# Learned estimates of DFT results for real and hypothetical materials (not calculations)

* Ca4SiNi6Sn3Ru2 in Amm2: ML-DFT (r2SCAN) permittivity at 633 nm (ε2) 16
* Sc2AlO2 in Immm: ML-DFT (r2SCAN) permittivity at 633 nm (ε2) 11
* Ga2Pd3Ta in P63/mmc: ML-DFT (r2SCAN) permittivity at 633 nm (ε2) 19
* IrBi2 in C2: ML-r2SCAN+rVV10 permittivity at 633 nm (ε2) 25
* ZrSc3Ga3IrPd in P4/nmm: ML-DFT (r2SCAN) permittivity at 633 nm (ε2) 21
* Zr4Ni2SbP in Pm: ML-DFT (r2SCAN) permittivity at 633 nm (ε2) 15
* Zn4LaSc5 in P4/mmm: ML-DFT (r2SCAN) permittivity at 633 nm (ε2) 17
* Ti3ScSb2 in I4mm: ML-DFT (r2SCAN) permittivity at 633 nm (ε2) 16
* HfTiGaN in Cmcm: ML-DFT (r2SCAN) permittivity at 633 nm (ε2) 21
* Y5Ga2SiPtRh4 in P3m1: ML-DFT (r2SCAN) permittivity at 633 nm (ε2) 16
* Au3Ni2Pd2 in C2/m: ML-DFT (r2SCAN) permittivity at 633 nm (ε2) 19
* SmAg14As2Pd in P2/m: ML-DFT (r2SCAN) permittivity at 633 nm (ε2) 15
* RuMn2Ti3 in P4/mmm: ML-DFT (r2SCAN) permittivity at 633 nm (ε2) 21
* Ru3WZr2 in P4/mmm: ML-DFT (r2SCAN) permittivity at 633 nm (ε2) 27
* Fe4Cr3V2ZrY3 in I-42m: ML-DFT (r2SCAN) permittivity at 633 nm (ε2) 22
* SrCo3RuAu8O4 in Pmm2: ML-DFT (r2SCAN) permittivity at 633 nm (ε2) 15